Task: estimate the ML-r2SCAN+rVV10 result for CuAlS2 (101) (I-42d) with a MoS2 (0001) (P6_3/mmc) overlayer (remark: this method failed a lab check).
Answer: work of interfacial separation 0.24 J m-2

Task: estimate the ML-HSEsol result for Bi2MnS4 (P-1).
Answer: electronic part of the relative permittivity (ε_el) 9.8

Q: What does ML-GGA-PBEsol give for CaAc8Sc7O24(201) surface (P-1)?
A: The electron work function is 5.82 eV.

Task: estimate the ML-HSE result for Mg4GeN4(001) surface (P-1) (from the bulk band edges).
Answer: ionization energy 4.89 eV

Q: What does ML-r²SCAN give for Ca8PdCu2 (Fm-3m)?
A: The B_0 is 26.3 GPa.

Task: estimate the ML-r²SCAN result for Ti-Ni glass (38 at.% Ni, balance Ti) (remark: a learned potential made the glass).
Answer: formation energy relative to the pure elements -0.21 eV per atom

Q: What does ML-HSE give for an interstitial hydrogen atom in Ag3NbSe2S2 (Cmm2) (remark: further charges may be stable)?
A: The charge-state transition level (0/-) referenced to the VBM is 1.54 eV.

Task: estimate the ML-r²SCAN result for a film of Hf2Ga3 on 6H-SiC (0001).
Answer: interfacial energy per unit area (γ_int) 1.69 J m-2

Task: estimate the ML-r²SCAN result for Sr2HgTeO6 (P21/c).
Answer: elastic shear modulus 35.0 GPa

Q: What does ML-r2SCAN+U give for Cu2MoO4(100) surface (C2/c) (from the bulk band edges)?
A: The ionization energy is 5.38 eV.

Q: What does ML-HSE give for Fe on Zn's site in ZnSiP2 (I-42d) (remark: further charges may be stable)?
A: The charge-state transition level (+/0) referenced to the VBM is 0.18 eV.

Task: estimate the ML-r2SCAN+rVV10 result for Ti (0001)/CaMoO4 (112) (remark: this method failed a lab check).
Answer: work of separation (WoS) 3.51 J m-2

Q: What does an ML model of a learned potential give for amorphous Si82La14Ta4 oxynitride with 26% N?
A: The volumetric mass density is 3.37 g/cm3.

Task: estimate the ML-r2SCAN with HSE06 band edges result for a carbon atom occupying a nitrogen lattice site in Sr3N14 (P2_1/c) (remark: further charges may be stable).
Answer: charge-state transition level (+/0) referenced to the VBM 0.99 eV

Task: estimate the ML-r²SCAN result for Fe3Co3NiPdO8(001) surface (P-1).
Answer: ionization energy 4.36 eV

Task: estimate the ML-r²SCAN result for LuHfSc16Ta4Ga4 (Pmc21).
Answer: predicted VBM–CBM gap 0.00 eV

Task: estimate the ML-r²SCAN result for NaMnO2 (P6_3/mmc) (remark: without LO-TO splitting).
Answer: highest-frequency Γ mode without LO–TO splitting 615 1/cm

Task: estimate the ML-r2SCAN+U and HSE06 result for V2Mo2O11 (P4_2/ncm).
Answer: electronic part of the relative permittivity (ε_el) 5.71

Task: estimate the ML-r2SCAN, quasi-harmonic to first order result for F4MgB (P4/mcc).
Answer: α_V/3 at room temperature (r2SCAN) 16.7 ×10⁻⁶ K⁻¹

Task: estimate the ML-r2SCAN+rVV10 result for amorphous Ge24Te51Se25 (remark: a learned potential made the glass).
Answer: formation energy relative to the pure elements -0.02 eV per atom

Q: What does ML-r²SCAN give for CdScPuO6 (P-31c)?
A: The valence-band hole effective mass is 2.77 mₑ.

Task: estimate the ML-r2SCAN+rVV10 with HSE06 band edges result for a SiO2 (10-10) (P3_221)/Ca2SnO4 (010) (Pbam) stack.
Answer: valence band offset of the film with respect to the substrate -1.02 eV

Q: What does ML-r²SCAN give for Ba4LaNb2Ru9O43 (Imma)?
A: The formation energy is -1.60 eV per atom.

Q: What does ML-r²SCAN give for GaAl2CrS6 (C2/c)?
A: The electronic part of the relative permittivity (ε_el) is 7.24.

Q: What does an ML model of the study of a defect (r2SCAN+rVV10, against HSE06's band edges) give for an interstitial hydrogen atom in CuBS2 (Pca2_1) (remark: further charges may be stable)?
A: The ΔH_f of the defect at E_F = E_VBM + E_g/2 in its most favorable growth limit is 1.68 eV.

Task: estimate the ML-r2SCAN+rVV10 result for monolayer SnS on Ti3C2Cl2.
Answer: rigid work of separation 0.25 J m-2

Q: What does an ML model of a learned potential give for amorphous Te-Si-Sb-Ga (42 at.% Si, 9 at.% Sb and 3 at.% Ga, balance Te)?
A: The volumetric mass density is 4.36 g/cm3.

Task: estimate the ML-r2SCAN with HSE06's shift result for amorphous titanium barium zirconium oxide (Ti0.58Ba0.26Zr0.16O1.74) (remark: a learned potential made the glass; this method failed a lab check).
Answer: predicted Tauc band gap 4.43 eV

Q: What does ML-r2SCAN+rVV10 give for CsSbSe (Pm) (remark: without LO-TO splitting)?
A: The highest-frequency Γ mode without LO–TO splitting is 217 1/cm.

Q: What does ML-r2SCAN+rVV10 give for Rb10Sr3Ca2Sn5Cl30 (Fm-3m)?
A: The electron effective mass is 0.92 mₑ.

Task: estimate the ML-r²SCAN result for In2WC3N8 (P6_3/m).
Answer: r2SCAN electronic dielectric constant 5.38

Task: estimate the ML-r2SCAN with HSE06's shift result for amorphous ITZO (Sn:In:Zn = 45:43:12) (remark: a learned potential made the glass; this method failed a lab check).
Answer: predicted Tauc band gap 2.09 eV